Approximate values from a learned model for real and hypothetical materials (not simulated directly):

crystal, space group, case, method, valence band maximum below the vacuum level [eV]
Ca₃WO₆ (tricalcium tungstate), R3, (011̄5) surface, ML-DFT-r2SCAN, 5.29
TcGa₇Si₈O₂₈, P1, (011̄) surface, ML-DFT-r2SCAN, 5.96
BiLiSe₂, R3̄m, (101̄4) surface, ML-r²SCAN+rVV10, 4.92
HfZnO₃, R3̄, (0001) surface, ML-DFT-r2SCAN, 6.75
Hf(CO₃)₂ (hafnium carbonate), Pa3̄, (111) surface, ML-DFT-r2SCAN, 7.72
Cr₂Tl₄LiNaCl₁₂, R3̄m, (101̄4) surface, ML-DFT-r2SCAN, 5.83
ZnGaInGeN4, Pc, (010) surface, ML-DFT-r2SCAN, 5.44
ZnCs₂GeTe₄, I4̄2m, (112) surface, ML-DFT-r2SCAN, 4.44
Rh₂InLi₃O₆, Fd3̄m, (100) surface, ML-DFT-r2SCAN, 4.10
GaZn₂AgS₄, Cm, (010) surface, ML-DFT-r2SCAN, 5.93
K₂ZnI₄ (potassium tetraiodozincate), I4̄, (001) surface, ML-DFT-r2SCAN, 6.26
BaAl4Se7, Pmn21, (100) surface, ML-DFT-r2SCAN, 5.09